* cubic Ba$_{2}$NdTaO$_{6}$ (barium neodymium tantalum oxide) [Fm$\bar{3}$m, cubic]: ML-r2SCAN G 69 GPa
* tetragonal LuCu$_{2}$Mg$_{2}$ intermetallic [P4/nmm, tetragonal]: ML-r2SCAN ρ(300 K) 14.0 μΩ-cm
* rhombohedral RbOs(BO$_{3}$)$_{2}$ [R$\bar{3}$, rhombohedral]: ML-r2SCAN high-frequency dielectric constant ε$_{∞}$ (r2SCAN) 4.30
* 1L-MoSe$_{2}$/PdBi$_{2}$ interface: ML-r²SCAN+rVV10 unrelaxed work of separation W$_{sep}$ 0.36 J/m2
* rhombohedral Ba$_{3}$Ge$_{2}$ (barium germanide) [R$\bar{3}$, rhombohedral]: ML-r2SCAN ρ(300 K) 265 μΩ-cm
* monoclinic Ba$_{5}$Al$_{4}$In$_{6}$Te$_{20}$ (barium aluminum indium telluride) [C2/c, monoclinic]: ML-HSE06 predicted E$_{g}$ 1.95 eV
* tetragonal Nb$_{3}$Bi$_{2}$N (niobium bismuth nitride) [I4/mmm, tetragonal]: ML-r2SCAN predicted E$_{g}$ 0.00 eV
* a-Si$_{0.56}$Ta$_{0.27}$Al$_{0.17}$O$_{2.05}$: an ML model of a learned potential density (d) 3.56 g cm⁻³
* orthorhombic ZrAgAl intermetallic [Pnma, orthorhombic], (100) facet: ML-r2SCAN vacuum work function 3.13 eV
* C19H16O3 [P-1], (001) surface, from the bulk band edges: ML-r2SCAN valence band maximum below the vacuum level 5.20 eV
* tetragonal Fe$_{2}$CoCu intermetallic [P4/mmm, tetragonal], (001) facet: ML-r2SCAN vacuum work function 4.36 eV
* NaTa$_{0.75}$Sb$_{0.25}$O$_{3}$/LaAl$_{0.25}$In$_{0.75}$O$_{3}$ interface, coherently strained to (001)-oriented SrHf$_{0.25}$Ti$_{0.75}$O$_{3}$: an ML model of a dielectric-dependent hybrid + spin-orbit coupling (remark: this method failed a lab check) conduction band lineup (LaAl$_{0.25}$In$_{0.75}$O$_{3}$ measured from NaTa$_{0.75}$Sb$_{0.25}$O$_{3}$) 1.46 eV
* Im-3m Li(110) on Pmn21 Ag3PS4(100), fit 2: ML-r²SCAN+rVV10 with HSE06 band edges (remark: this method failed a lab check) n-type SBH 0.46 eV
* rhombohedral MgHf$_{2}$F$_{2}$ (magnesium hafnium fluoride) [R$\bar{3}$m, rhombohedral]: ML-r2SCAN B$_{0}$ 66 GPa
* trigonal Bi$_{4}$SiSe$_{7}$ [P$\bar{3}$m1, trigonal], Cu interstitial: an ML model of the study of a defect (r²SCAN+rVV10, against HSE06's band edges) (remark: further charges may be stable) E$_{form}$ (mid-gap Fermi level, growth conditions favoring the defect) -0.04 eV
* tetragonal TiGeSe [P4/nmm, tetragonal]: ML-MS2 G 75 GPa